Machine-learning estimates, not calculations

compound  symmetry  system  theory  remark  result
monoclinic HfO2  P21/c  Li_Hf-Li_i complex  surrogate HSE06  -  binding energy in the neutral charge state 5.54 eV
quartz (SiO2)  P3221  O at an interstitial site in the first coordination shell of Cu occupying one Si site  ML-predicted HSE06  shallow levels aren't counted  -1/-2 level, VBM-referenced 4.2 eV
bulk hexagonal BN  -  F_N-F_N complex  estimated HSE06  shallow levels aren't counted  +1/0 level, VBM-referenced 2.95 eV
bixbyite In2O3  -  Al on In's site next to Fe on In's site  surrogate HSE06  shallow levels aren't counted  +1/0 ionization level above the VBM 0.64 eV
zircon, ZrSiO4  -  As_O with a neighbouring V_O in the +1 charge state  ML-r2SCAN  -  kinetic barrier to long-range diffusion 2.75 eV
zinc-blende InP  -  nearest-neighbor pair of Nb replacing an In atom and Ag replacing an In atom  ML-predicted HSE06  -  binding energy (positive if they attract) (Ag_In(-2) + Nb_In(+2) → Ag_In–Nb_In(0)) 1.2 eV
bulk 2H-MoS2  -  nearest-neighbour pair of Sc substituting for Mo and Se occupying one S site  surrogate HSE06  -  binding energy of the -2 complex -0.02 eV
α-quartz GeO2  P3121  nearest-neighbour configuration of an extra Be atom between lattice sites and a single Ti atom replacing Ge  ML-predicted HSE06  shallow levels aren't counted  transition level for +2/0 relative to the VBM 4.41 eV
diamond cubic Si  Fd-3m  Pt_Si-Cr_i pair  estimated HSE06  shallow levels aren't counted  +1/0 thermodynamic level below the CBM 0.78 eV
tetragonal SrTiO3  I4/mcm  Ge_Sr-Mg_Sr complex  ML-HSE06  shallow levels aren't counted  energy of the 0/-2 transition below the conduction band bottom 0.04 eV
Hf0.5Zr0.5O2 in hafnia's polar orthorhombic form, with Hf and Zr in alternate (001) planes  -  Si substituting for Zr next to B at a site normally held by Zr  ML-estimated HSE06  shallow levels aren't counted  E_C − ε(+2/+1) 4.87 eV
2H-WSe2  P63/mmc  nearest-neighbor pair of antimony in place of one tungsten atom and sulfur replacing a selenium atom  ML-estimated HSE06  -  binding energy with pair and constituents neutral 0.04 eV